Surrogate-model predictions for real and hypothetical materials.

[ML-DFT-r2SCAN] ScTa on a-Al2O3 (remark: a learned potential made the glass): unrelaxed work of separation = 3.99 J/m²
[ML-DFT-r2SCAN] Ti3Sn on a-ZrO2, with 4.5 O/nm² at the interface (remark: a learned potential made the glass): unrelaxed work of separation = 3.62 J/m²
[ML-DFT-r2SCAN] crystalline Nb3TiC4 on a-ZrO2, with 2 O/nm² at the interface (remark: a learned potential made the glass): unrelaxed work of separation = 3.78 J/m²
[ML-DFT-r2SCAN] Ir3Ga on a-SiO2 (remark: a learned potential made the glass): unrelaxed work of separation = 0.43 J/m²
[ML-DFT-r2SCAN] GaTa on a-Al2O3, with 7 O/nm² at the interface (remark: a learned potential made the glass): unrelaxed work of separation = 2.20 J/m²
[ML-DFT-r2SCAN] NbV on a-Al2O3, with 4.5 O/nm² at the interface (remark: a learned potential made the glass): unrelaxed work of separation = 2.31 J/m²
[ML-DFT-r2SCAN] crystalline RuW on a-HfO2, with 4.5 O/nm² at the interface (remark: a learned potential made the glass): unrelaxed work of separation = 2.75 J/m²
[ML-DFT-r2SCAN] crystalline NbW on amorphous HfO2 (remark: a learned potential made the glass): unrelaxed work of separation = 3.01 J/m²
[ML-DFT-r2SCAN] CaRu on a-Al2O3, with 7 O/nm² at the interface (remark: a learned potential made the glass): unrelaxed work of separation = 2.37 J/m²
[ML-DFT-r2SCAN] NiZr on a-HfO2 (remark: a learned potential made the glass): unrelaxed work of separation = 3.29 J/m²
[ML-DFT-r2SCAN] Fe3Al on a-Al2O3 (remark: a learned potential made the glass): unrelaxed work of separation = 1.83 J/m²
[ML-DFT-r2SCAN] crystalline HfTiC2 on a-HfO2, with 2 O/nm² at the interface (remark: a learned potential made the glass): unrelaxed work of separation = 3.90 J/m²
[ML-DFT-r2SCAN] La3Ni on a-ZrO2 (remark: a learned potential made the glass): unrelaxed work of separation = 3.78 J/m²
[ML-DFT-r2SCAN] Ti3Bi on a-Al2O3 (remark: a learned potential made the glass): unrelaxed work of separation = 1.08 J/m²
[ML-DFT-r2SCAN] Bi3Ir on amorphous HfO2 (remark: a learned potential made the glass): unrelaxed work of separation = 0.16 J/m²
[ML-DFT-r2SCAN] ZnSi on a-ZrO2 (remark: a learned potential made the glass): unrelaxed work of separation = 1.40 J/m²